# Estimates from a network trained on simulations for known or invented materials (not first-principles results)

ML-r²SCAN+rVV10 and r²SCAN predicts that C9H9FN2O [P-1, triclinic] has an electron Frohlich coupling of 3.43.
ML-r2SCAN gives Ca3Zn3Bi2S3O6 [Cmcm] a r2SCAN gap without the coupling of 2.46 eV.
ML-r²SCAN+U and HSE06 predicts that AlTi(BO3)2 [R-3, rhombohedral] has a strongest infrared line of 1291 cm-1.
ML-HSE06 gives Gd4FeOS6 [P63mc] a birefringence of 0.056.
ML-r2SCAN gives HfRh4Pt4 [I4/mmm, tetragonal] an interband ε2 (5 eV) of 7.27.
ML-r2SCAN predicts that KH3PO3F [P3121] has a predicted least direct gap of 7.09 eV.
ML-r2SCAN predicts that Ti4N3 [C2/m, monoclinic] has an interband ε2 (0.75 eV) of 41.5.
ML-r²SCAN with HSE06's shift predicts that a-Ta2O5–ZrO2–Al2O3 (51.7 mol% Ta2O5, 33.3 mol% ZrO2, 15 mol% Al2O3) (remark: a learned potential made the glass; this method failed a lab check) has a refractive index at 633 nm of 2.053.
ML-r²SCAN+rVV10 gives HfTeS [Aem2, orthorhombic] a formation energy with spin-orbit coupling of -1.36 eV/atom.
ML-r²SCANh, of the electrons alone, at long wavelengths predicts that Ag2HgGeS4 [Pmn2_1, orthorhombic] has a refractive index of 2.57.
ML-r²SCAN+rVV10 gives W8Se9S16 [P-3, trigonal] a net magnetic moment of 0.000 μB per atom.
ML-r2SCAN gives BaHfTe2 [P6_3/mmc, hexagonal] a highest plasma frequency of 2.43 eV.
ML-r2SCAN predicts that Zn2Ga4Cu3Ge2 [Cm, monoclinic] has a resistivity times mean free path of 12.0 ×10⁻¹⁶ Ω m².
ML-HSE06 predicts that interstitial H in Lu2Y2C3 [I2_13, cubic] (remark: further charges may be stable) has a transition level below conduction band (+1/0) of 0.07 eV.
ML-r²SCAN, of the electrons alone, at long wavelengths predicts that NaLaSe2 [Fd-3m, cubic] has a birefringence of 0.026.
ML-HSE06 predicts that Na6SCl4 [P4/mnc, tetragonal] has a birefringence of 0.002.